Surrogate-model predictions

P63mc MgTe(10-10) on F-43m AlSb(111)A by surrogate r²SCAN+rVV10 → work of separation 0.74 J/m²
P4/nmm CuMnAs(001) on Fm-3m LaS(100) by surrogate r²SCAN+rVV10 → work of separation 1.67 J/m²